Output of a DFT surrogate for known or invented materials:

an ML model of a learned potential run on amorphous Sb87Mg13 oxide finished: density ρ = 4.32 g/cm³
ML-HSE06 + SOC run on junction between In0.3125Ga0.6875As0.375Sb0.625 and Ga0.8125In0.1875Sb grown on GaAs0.3125Sb0.6875(001) (remark: this method failed a lab check) finished: valence band offset of the first layer with respect to the second layer = -0.27 eV